ML estimates for materials that may not exist (not simulated directly)

* t-ZrO₂ (101)/orthorhombic AlInN₂ (100) [wurtzite (11-20)] interface: ML-r2SCAN+rVV10 with HSE06 band edges valence offset (film less substrate) -1.86 eV
* V₉Mn₇ (I4/mmm), neutral manganese-site vacancy, under manganese-rich conditions: ML-r²SCAN formation energy 2.20 eV
* Na₂Cs₂Si₁₁Ge₃As₁₄ (C2/c): ML-r²SCAN mean linear thermal expansion at 300 K 13.8 ppm/K
* In₀.₅₆₂₅Al₀.₃₇₅Ga₀.₀₆₂₅As–InAlAs (In fraction 0.8125) heterointerface, strained to GaSb (001): ML-HSE06 with spin–orbit coupling (remark: this method failed a lab check) hole barrier from the first layer into the second -0.01 eV
* Tc₄Fe₈Ba₅O₂₁ (I4/m): ML-r2SCAN+U (remark: without LO-TO splitting) highest zone-center phonon 710 cm-1
* interface between a-AlO₁.₂₉N₀.₁₄ and Si: ML-r2SCAN with hybrid band edges (remark: a learned potential made the glass; this method failed a lab check) electron barrier 1.41 eV
* cubic SnTe (100) on tetragonal Bi₂O₂Te (103): ML-r2SCAN+rVV10 (remark: this method failed a lab check) work of separation 0.65 J/m²
* YNi2Zn10 (Fmmm): ML-r²SCAN formation energy -0.24 eV/atom